Learned estimates of DFT results for materials that may not exist.

[ML-r2SCAN with HSE06 band edges] YAu/InAlAs2(001) stack (remark: this method failed a lab check): φBn = 0.19 eV
[ML-r2SCAN with HSE06 band edges] Yb on GaN(0001) (remark: this method failed a lab check): φBn = 0.78 eV
[ML-r2SCAN with HSE06 band edges] VSn2/F-terminated diamond(100) stack (remark: this method failed a lab check): φBn = 1.16 eV
[ML-r2SCAN with HSE06 band edges] Mo2B on β-Ga2O3(-201) (remark: this method failed a lab check): φBn = 0.06 eV
[ML-r2SCAN with HSE06 band edges] AuGa/Ga2AsSb(001) stack (remark: this method failed a lab check): φBn = 0.24 eV
[ML-r2SCAN with HSE06 band edges] VPt2/ZnO(000-1) stack (remark: this method failed a lab check): φBn = 0.25 eV
[ML-r2SCAN with HSE06 band edges] Hf2Ga3/AlN(10-10) stack (remark: this method failed a lab check): φBn = 2.50 eV
[ML-r2SCAN with HSE06 band edges] YIr/CdTe(001) stack (remark: this method failed a lab check): φBn = 0.13 eV